Approximate values from a learned model (not simulated directly):

Ge3Mg2O8 (P6_3mc, #186) was studied in ML-r2SCANh, where its electronic permittivity equals 3.28.